Predictions of a model fitted to DFT for known or invented materials (not first-principles results).

1. PbTiO3/KNbO3 interface, (001) orientation, at the in-plane lattice constant of BaTiO3: an ML model of a dielectric-dependent hybrid+SOC (remark: this method failed a lab check) conduction band offset ΔE_c (positive if lower in the first layer) -0.47 eV
2. β-Ga2O3/β-AlGaO3 interface, (010) orientation, at the in-plane lattice constant of β-Al1.25Ga0.75O3: an ML model of a dielectric-dependent hybrid+SOC (remark: this method failed a lab check) conduction band offset ΔE_c (positive if lower in the first layer) 1.18 eV
3. β-(Al0.375Ga0.625)2O3/β-Al0.5In0.5GaO3 interface, (−201) orientation, at the in-plane lattice constant of β-Ga2O3: an ML model of a dielectric-dependent hybrid+SOC (remark: this method failed a lab check) conduction band offset ΔE_c (positive if lower in the first layer) -0.49 eV
4. LaScO3/CaSnO3 interface, (001) orientation, at the in-plane lattice constant of SrTiO3: an ML model of a dielectric-dependent hybrid+SOC (remark: this method failed a lab check) conduction band offset ΔE_c (positive if lower in the first layer) -2.00 eV
5. β-AlIn0.5Ga0.5O3/β-Lu2S3 interface, (001) orientation, at the in-plane lattice constant of β-Al0.5In0.5GaO3: an ML model of a dielectric-dependent hybrid+SOC (remark: this method failed a lab check) conduction band offset ΔE_c (positive if lower in the first layer) 0.20 eV
6. PbTiO3/Ba0.5Sr0.5HfO3 interface, (001) orientation, at the in-plane lattice constant of La0.5Y0.5Ga0.75In0.25O3: an ML model of a dielectric-dependent hybrid+SOC (remark: this method failed a lab check) conduction band offset ΔE_c (positive if lower in the first layer) 2.16 eV
7. LaScO3/La0.5Bi0.5LuO3 interface, (001) orientation, at the in-plane lattice constant of SrTiO3: an ML model of a dielectric-dependent hybrid+SOC (remark: this method failed a lab check) conduction band offset ΔE_c (positive if lower in the first layer) -1.48 eV
8. β-(Al0.375Ga0.625)2O3/β-Al1.25In0.25Ga0.5O3 interface, (010) orientation, at the in-plane lattice constant of β-Al0.25In0.25Ga1.5O3: an ML model of a dielectric-dependent hybrid+SOC (remark: this method failed a lab check) conduction band offset ΔE_c (positive if lower in the first layer) 0.00 eV
9. BaHf0.75Ti0.25O3/KTa0.25Nb0.75O3 on KNbO3(001): an ML model of a dielectric-dependent hybrid+SOC (remark: this method failed a lab check) conduction band offset ΔE_c (positive if lower in the first layer) -1.31 eV
10. β-(Al0.625Ga0.375)2O3/β-Al0.75In0.5Ga0.75O3 interface, (−201) orientation, at the in-plane lattice constant of β-Ga2O3: an ML model of a dielectric-dependent hybrid+SOC (remark: this method failed a lab check) conduction band offset ΔE_c (positive if lower in the first layer) -0.84 eV
11. SrGeO3/LaAl0.5Y0.5O3 on KNbO3(001): an ML model of a dielectric-dependent hybrid+SOC (remark: this method failed a lab check) conduction band offset ΔE_c (positive if lower in the first layer) 3.95 eV
12. SrSn0.5Ti0.5O3/LaScO3 interface, (001) orientation, at the in-plane lattice constant of SrTiO3: an ML model of a dielectric-dependent hybrid+SOC (remark: this method failed a lab check) conduction band offset ΔE_c (positive if lower in the first layer) 1.30 eV
13. PbSn0.5Ti0.5O3/LaSc0.75Y0.25O3 on SrHfO3(001): an ML model of a dielectric-dependent hybrid+SOC (remark: this method failed a lab check) conduction band offset ΔE_c (positive if lower in the first layer) 2.47 eV
14. β-Ga2O3/β-Al0.75In0.5Ga0.75O3 interface, (001) orientation, at the in-plane lattice constant of β-Al0.75Ga1.25O3: an ML model of a dielectric-dependent hybrid+SOC (remark: this method failed a lab check) conduction band offset ΔE_c (positive if lower in the first layer) -0.02 eV
15. NaNbO3/SrSnO3 interface, (001) orientation, at the in-plane lattice constant of BaHf0.5Sn0.5O3: an ML model of a dielectric-dependent hybrid+SOC (remark: this method failed a lab check) conduction band offset ΔE_c (positive if lower in the first layer) 0.29 eV
16. SrSnO3/K0.5Ag0.5Ta0.75Sb0.25O3 on LaAl0.25Sc0.75O3(001): an ML model of a dielectric-dependent hybrid+SOC (remark: this method failed a lab check) conduction band offset ΔE_c (positive if lower in the first layer) -0.09 eV
17. PbTi0.25Ge0.75O3/LaAlO3 interface, (001) orientation, at the in-plane lattice constant of SrTiO3: an ML model of a dielectric-dependent hybrid+SOC (remark: this method failed a lab check) conduction band offset ΔE_c (positive if lower in the first layer) 1.82 eV
18. β-Al0.75In0.5Ga0.75O3/β-(In0.25Ga0.75)2O3 interface, (001) orientation, at the in-plane lattice constant of β-Al0.5In0.25Ga1.25O3: an ML model of a dielectric-dependent hybrid+SOC (remark: this method failed a lab check) conduction band offset ΔE_c (positive if lower in the first layer) -0.36 eV
19. β-Al1.25In0.25Ga0.5O3/β-(In0.125Ga0.875)2O3 interface, (−201) orientation, at the in-plane lattice constant of β-Al0.5In0.25Ga1.25O3: an ML model of a dielectric-dependent hybrid+SOC (remark: this method failed a lab check) conduction band offset ΔE_c (positive if lower in the first layer) -0.77 eV
20. Y0.5Bi0.5Al0.5Lu0.5O3/AgNbO3 interface, (001) orientation, at the in-plane lattice constant of NdGaO3: an ML model of a dielectric-dependent hybrid+SOC (remark: this method failed a lab check) conduction band offset ΔE_c (positive if lower in the first layer) -2.12 eV
21. PbHfO3/CaSnO3 interface, (001) orientation, at the in-plane lattice constant of SrHf0.5Ti0.5O3: an ML model of a dielectric-dependent hybrid+SOC (remark: this method failed a lab check) conduction band offset ΔE_c (positive if lower in the first layer) -0.11 eV
22. Sr0.5Pb0.5HfO3/BiGaO3 interface, (001) orientation, at the in-plane lattice constant of Y0.5Bi0.5Al0.25Sc0.75O3: an ML model of a dielectric-dependent hybrid+SOC (remark: this method failed a lab check) conduction band offset ΔE_c (positive if lower in the first layer) -0.72 eV
23. β-(Al0.625Ga0.375)2O3/β-Al0.75In0.5Ga0.75O3 interface, (001) orientation, at the in-plane lattice constant of β-AlGaO3: an ML model of a dielectric-dependent hybrid+SOC (remark: this method failed a lab check) conduction band offset ΔE_c (positive if lower in the first layer) -1.26 eV
24. BiSc0.5Lu0.5O3/PbHfO3 interface, (001) orientation, at the in-plane lattice constant of YSc0.25In0.75O3: an ML model of a dielectric-dependent hybrid+SOC (remark: this method failed a lab check) conduction band offset ΔE_c (positive if lower in the first layer) -0.28 eV